Machine-learning estimates, not calculations

## P-6m2 TaN(10-10) on Pm-3m TaIr3(111)
ML-estimated r2SCAN+rVV10 results
work of interfacial separation: 2.61 J m⁻²